Surrogate-model predictions

Q: What does ML-predicted r2SCAN+rVV10 give for an orthorhombic SrH$_{2}$(011)/orthorhombic FeSe$_{2}$(010) stack?
A: The W$_{sep}$ is 0.91 J m⁻².

Task: estimate the ML-predicted r2SCAN+rVV10 result for Fm-3m Co2MnGa(111) on Fm-3m Au(111).
Answer: W$_{sep}$ 3.22 J m⁻²

Task: estimate the ML-predicted r2SCAN+rVV10 result for a hexagonal SrCuAs(10$\bar{1}$0)/hexagonal GaS(0001) stack.
Answer: W$_{sep}$ 0.43 J m⁻²

Q: What does ML-predicted r2SCAN+rVV10 give for Immm Nb3B4(001) on P6222 NbSi2(10-10)?
A: The W$_{sep}$ is 4.13 J m⁻².

Q: What does ML-predicted r2SCAN+rVV10 give for Fm-3m ScSb(100) on Pm-3m KMgH3(110) (remark: this method failed a lab check: work of separation)?
A: The W$_{sep}$ is 0.97 J m⁻².

Task: estimate the ML-predicted r2SCAN+rVV10 result for a hexagonal Re(0001)/hcp Os(10$\bar{1}$1) stack.
Answer: W$_{sep}$ 6.83 J m⁻²

Task: estimate the ML-predicted r2SCAN+rVV10 result for an orthorhombic Ru$_{5}$Si$_{3}$(010)/η′-Cu$_{6}$Sn$_{5}$(110) stack.
Answer: W$_{sep}$ 3.1 J m⁻²

Task: estimate the ML-predicted r2SCAN+rVV10 result for a rhombohedral PdCoO$_{2}$(01$\bar{1}$2)/orthorhombic MgB$_{7}$(010) stack (remark: this method failed a lab check: work of separation).
Answer: W$_{sep}$ 2.53 J m⁻²

Q: What does ML-predicted r2SCAN+rVV10 give for R3m BaTiO3(11-20) on P63/mmc InGaO3(11-20)?
A: The W$_{sep}$ is 1.48 J m⁻².

Task: estimate the ML-predicted r2SCAN+rVV10 result for P-62m CaAgAs(10-10) on Fd-3m Gd2Sn2O7(110).
Answer: W$_{sep}$ 1.15 J m⁻²

Task: estimate the ML-predicted r2SCAN+rVV10 result for Zn(0001) on SrF2(111) (fluorite structure) (remark: this method failed a lab check: a work of adhesion's change between two substrates).
Answer: W$_{sep}$ 0.32 J m⁻²

Task: estimate the ML-predicted r2SCAN+rVV10 result for a tetragonal TaO$_{2}$(100)/hexagonal Nb$_{3}$Se$_{4}$(10$\bar{1}$0) stack.
Answer: W$_{sep}$ 1.04 J m⁻²